Output of a DFT surrogate (not calculations):

Within ML-DFT (r2SCAN), tetragonal Sc2Bi3Te3Pd (#129) is found to have an estimated bandgap energy of 0.00 eV.

Within ML-r²SCAN+rVV10, Li(110) on top of TiSi2(001) (C49 type) (remark: this method failed a lab check) is found to have an ideal work of separation (W_sep) of 1.91 J/m2.